Estimates for ideal, clean interfaces

Calculations on an orthorhombic FeAl3Si2(001)/orthorhombic TiB(001) junction with ML-estimated r2SCAN+rVV10 yield a work of separation per unit area of 4.14 J m⁻².
With ML-estimated r2SCAN+rVV10, we obtain for a rhombohedral RbLuO2(0001)/rhombohedral Ba3V2O8(0001) junction a work of separation per unit area of 0.69 J m⁻².
With ML-estimated r2SCAN+rVV10, we obtain for an orthorhombic LaRh(010)/hexagonal Ru7B3(10-10) junction a work of separation per unit area of 2.88 J m⁻².
With ML-estimated r2SCAN+rVV10, we obtain for I41/amd WB(001) on Fm-3m ZrO2(111) (remark: this method failed a lab check: work of separation) a work of separation per unit area of 1.3 J m⁻².
Calculations on a cubic NbIr3(110)/cubic KMgH3(100) junction with ML-estimated r2SCAN+rVV10 (remark: this method failed a lab check: work of separation) yield a work of separation per unit area of 1.12 J m⁻².
With ML-estimated r2SCAN+rVV10, we obtain for P-43m Cu3TaSe4(110) on Pnma LaGaO3(001) a work of separation per unit area of 0.82 J m⁻².
Calculations on a hexagonal Zr(10-11)/tetragonal In(110) junction with ML-estimated r2SCAN+rVV10 yield a work of separation per unit area of 2.67 J m⁻².
Calculations on a SnSe(010) (Cmcm)/cubic PtAs2(100) junction with ML-estimated r2SCAN+rVV10 yield a work of separation per unit area of 0.76 J m⁻².
With ML-estimated r2SCAN+rVV10, we obtain for a cubic Cs(110)/cubic HfRu(100) junction a work of separation per unit area of 1.05 J m⁻².
Calculations on P4/mmm CoPt(001) on Ibam Na3AgO2(001) with ML-estimated r2SCAN+rVV10 (remark: this method failed a lab check: work of separation) yield a work of separation per unit area of 0.72 J m⁻².
With ML-estimated r2SCAN+rVV10, we obtain for Co(0001) on Mo-terminated SrMoO3(001) (remark: this method has passed no lab check, and failed one on pairs that react) an interface separation energy of 2.49 J m⁻².
Calculations on a cubic YPt2(100)/monoclinic CuAl(001) junction with ML-estimated r2SCAN+rVV10 yield a work of separation per unit area of 3.19 J m⁻².